Estimates from a network trained on simulations for known or invented materials

compound, functional, interfacial energy γ [J/m²]
TiNi2Ga on InGaP2(110), ML-DFT (r2SCAN), 0.50
VPd3/Si (111) contact, ML-DFT (r2SCAN), -0.98
Pt2Ge/H-terminated diamond (111) contact, ML-DFT (r2SCAN), -0.01
NbCrN/AlN (000-1) contact, ML-DFT (r2SCAN), 0.89
Ni2B/CdSe (0001) contact, ML-DFT (r2SCAN), 1.48
TaC/diamond (110) contact, ML-DFT (r2SCAN), 4.62
"BaGe/Si (111) contact, with segregated In", ML-DFT (r2SCAN), 0.32
TaN/InGaP2 (110) contact, ML-DFT (r2SCAN), -0.25
Yb/F-terminated diamond (110) contact, ML-DFT (r2SCAN), -5.95
Nb3Pt on InAs(001), ML-DFT (r2SCAN), 0.62
VB/ZnO (000-1) contact, ML-DFT (r2SCAN), 0.01
ZrMo2 on α-Ga2O3(11-20), ML-DFT (r2SCAN), -3.58
ZrRh3 on AlGaN2(000-1), ML-DFT (r2SCAN), 1.47
La4Rh3/CdZnTe2 (110) contact, ML-DFT (r2SCAN), -1.12
Zr3Cu4Si2 on diamond(001), ML-DFT (r2SCAN), 3.35
ZrRu2/BP (110) contact, ML-DFT (r2SCAN), 0.91
HfNi2Si2/InP (110) contact, ML-DFT (r2SCAN), 0.99
TaGe2/InAs (110) contact, ML-DFT (r2SCAN), 1.18
Au/InGaP2 (001) contact, ML-DFT (r2SCAN), 0.44
CuAl/4H-SiC (0001) contact, ML-DFT (r2SCAN), 1.99
Y5Ge3/ZnO (10-10) contact, ML-DFT (r2SCAN), -3.76
RuO2/InP (110) contact, ML-DFT (r2SCAN), -2.55
AuAl2/AlGaSb2 (110) contact, ML-DFT (r2SCAN), 0.77
HfSi/InP (110) contact, ML-DFT (r2SCAN), 0.71